Estimated by a model fitted to DFT

* 4H-SiC (space group P63mc), nearest-neighbour pair of Ge occupying one Si site and a single Zn atom replacing Si: surrogate HSE06 binding energy in the neutral charge state -0.05 eV
* baddeleyite-type HfO2, H_i interstitial beside nickel at a hafnium site: surrogate HSE06 (remark: shallow levels aren't counted) ε(-3/-4) referenced to the valence band edge 5.43 eV
* α-Al2O3, Fe on Al's site next to Y on Al's site: ML-HSE06 pair binding energy for a Fermi level at mid-gap 0.17 eV
* monoclinic ZrO2, complex of carbon at an oxygen site and phosphorus on the zirconium site: surrogate HSE06 binding energy (positive if they attract) (Fermi level at mid-gap) 2.45 eV